Source of all values: a machine-learned model estimating the named method's output, not calculations or measurements. Some random noise has been added.

ML-HSE06 defect-pair binding energy (all species neutral, positive for attraction) for a single Ga vacancy next to Br occupying one N site in wurtzite GaN: about 6.2 eV.
Modelling the Sn(100)/VC(110) (rock salt structure) interface after the addition of an amount of S equivalent to 0.94 ML (remark: this method has passed no lab check, and failed one on pairs that react) with ML-r2SCAN+rVV10, one finds that the relaxed work of separation is about 0.62 J/m2.
Density functional theory with ML-r2SCAN+rVV10 puts the relaxed separation work for the interface between Sn(100) and ruthenium diboride-type RuB2(110) containing 3.6 atoms/nm² of H (remark: this method has passed no lab check, and failed one on pairs that react) at 1.49 J/m².
Q: What is the ML-HSE06 pair binding energy for a pair of adjacent defects in germanium comprising a substitutional La atom and Zn on a host lattice site (remark: all defects neutral)? A: 0.9 eV.
The ML-r2SCAN+rVV10 data give the work of separation for an overlayer of Ni(111) on matlockite-type LaOBr(001) with 5.8 atoms/nm² of Cl at the buried interface (remark: this method failed a lab check: a work of adhesion's change between two substrates) as about 0.49 J/m2.
As for one C atom in an interstitial position and Cl at a site normally held by Si side by side in silicon, the binding energy (energy released when two neutral defects form a neutral pair) with ML-HSE06 comes out at about 2.3 eV.
For reference, the ML-HSE06 sequential binding energy (energy with which the preformed neutral cluster holds one further neutral interstitial) for the vacancy-centred SV cluster in germanium after capturing a single Fe interstitial is about 3.6 eV.
ML-r2SCAN | the Ir(111)-on-ZnO(10-10) (wurtzite structure) interface carrying 5.0 atoms/nm² of Cl (remark: not checked against measurements) | relaxed work of separation (cost per unit area of detaching the film, with the impurity on the more favourable face) | 0.3 J/m²
ML-HSE06 puts the binding energy (cost of moving the two defects far apart, all species neutral) for an extra Au atom between lattice sites immediately neighbouring a single S atom replacing Ge in SiGe (F-43m) at 1.5 eV.
ML-HSE06 | zinc-blende CdTe with a single Ca atom replacing Cd sitting right next to Ni occupying one Cd site | pair stabilization energy (energy saved by combining two neutral defects into a neutral complex) | about 0.5 eV
Our ML-HSE06 estimate of the capture energy (drop in energy on adding one neutral interstitial to the neutral cluster) for the defect in germanium made by adding interstitial Ti to the B4V cluster is 4.34 eV.
For reference, the ML-HSE06 neutral binding energy (referenced to the two isolated neutral defects, positive if pairing is favoured) for the Al interstitial and a single Ti atom replacing Ga side by side in InGaZnO4 is -0.7 eV.
Evaluating the pair dissociation energy (energy needed to split the neutral pair into isolated neutral defects) for the Zr-on-Ge substitution and one Re atom in place of a host Ge atom in adjacent positions in the SiGe, ordered as zinc blende (the real alloy is random) lattice with ML-HSE06 gives about 0.6 eV.
The ML-HSE06 data give the neutral-pair binding energy (positive when the pair is more stable than its separate neutral parts) for bulk 2H-MoS2 containing O at a site normally held by S and a single Br atom replacing S as nearest neighbours as 0.4 eV.
In the case of the Na_Zn substitutional defect directly beside a vacant Te site in zinc-blende ZnTe, the binding energy (separated minus paired, all defects neutral) from ML-HSE06 is about 2.78 eV.
Going by ML-HSE06, the pair binding energy for hexagonal La2O3 with the Si-on-O substitution sitting right next to an extra H atom between lattice sites (remark: all defects neutral) should be about 2.7 eV.
